Rough figures, taken from calculations and perturbed at random.

Q: What is the approximate PBE0 E(+2/+1) - E_VBM for an oxygen–silicon divacancy (V_O–V_Si) in hafnon (hafnium silicate) (remark: v_O–v_Si(+2) can rearrange into a lower defect; the host may rearrange around v_O–v_Si(+2); the host may rearrange around v_O–v_Si(+1); v_O–v_Si can rearrange into a lower defect)? A: 1.99 eV.
Entry for B in the Au matrix (T = 500 K): approximate DFT (r2SCAN) E_seg at the most stable site = -0.46 eV.
According to approximate hybrid DFT (HSE06), the migration energy barrier Em parallel to the (0 0 1) plane for Si migration by the interstitial mechanism in Al2O3 (R-3c, corundum, charge 0) equals 1.9 eV.
Within approximate hybrid DFT (HSE06), the binding energy of the complex for EF at midgap (isolated defects minus complex) for an indium–zinc defect pair (In_Sn–Zn_Sn) in rutile tin dioxide (P42/mnm) (remark: the host may rearrange around In_Sn–Zn_Sn(-1)) comes to -0.15 eV.
The binding energy of the complex for Zn_Ga (q = -1) + F_i (q = +1) → (Zn_Ga–F_i) (q = 0) (isolated defects minus complex) obtained with approximate hybrid DFT (HSE06) for a zinc–fluorine defect pair (Zn_Ga–F_i) in hexagonal gallium nitride (remark: Zn_Ga–F_i can rearrange into a lower defect; F_i can rearrange into a lower defect) is about 1.03 eV.
The approximate r2SCAN+rVV10 with HSE06 band edges prediction for the Schottky barrier to the valence band of P63/mmc MgMoN2(0001) with a Cmmm BiTi8O7(010) overlayer (remark: this method failed a lab check: a barrier's change between two metals on one substrate) is 0.16 eV.
The predicted interface segregation energy with respect to a bulk-like site in GaN for an interstitial hydrogen atom at the interface of In0.25Ga0.75N grown on (0001)-oriented GaN (2.85×10¹⁴/cm²), using approximate hybrid DFT (HSE06), is about -0.60 eV.
For reference, the approximate hybrid DFT (HSE06) binding energy of the complex for neutral defects (isolated defects minus complex) for P on Si's site next to Y on Hf's site in HfSiO4 (I41/amd) is about 6.84 eV.
The approximate r2SCAN+rVV10 with HSE06 band edges value of the conduction band discontinuity ΔEc (positive if higher in MgCl2) for MgCl2/SnSe2 bilayer is 3.3 eV.
Approximate r2SCAN+rVV10 with HSE06 band edges puts the Schottky barrier to the valence band for Pnma SrSnO3(001) with a P63/mmc PtSb(10-10) overlayer (remark: this method failed a lab check: a barrier's change between two metals on one substrate) at 2.67 eV.
For a system consisting of a sulfur–sulfur defect pair (S_As–S_As) in zinc-blende gallium arsenide (F-43m) (remark: the host may rearrange around S_As–S_As(0)), the approximate hybrid DFT (HSE06) binding energy of the complex for neutral defects (isolated defects minus complex) is about 0.29 eV.
What does approximate DFT (r2SCAN) give for the interface segregation energy with respect to a bulk-like site in InP of an interstitial copper atom at the interface of In0.5Al0.5As grown on (001)-oriented InP (0.72×10¹⁴/cm²)? about 0.0 eV.
Within the approximate dielectric-dependent hybrid + spin-orbit coupling approximation, the valence band discontinuity ΔEv (positive if higher in CaHfO3) for the junction between CaHfO3 and LaGaxIn1−xO3 (x = 0.75) (substrate: SrTiO3(001)) takes the value about -0.2 eV.
For a phosphorus–sulfur defect pair (P_C–S_C) in carbon (Fd-3m), the approximate hybrid DFT (HSE06) metastable E(+1/0) - E_VBM is 3.5 eV.
